Values estimated by a neural network for real and hypothetical materials

## cubic AlSb(110)/cubic Xe(100) stack
ML-r2SCAN+rVV10 with HSE06 band edges results
valence offset (film less substrate): 3.16 eV

## tetragonal KInTe₂(211)/rhombohedral CaPdF₆(01-12) stack
ML-r2SCAN+rVV10 with HSE06 band edges results
valence offset (film less substrate): 3.66 eV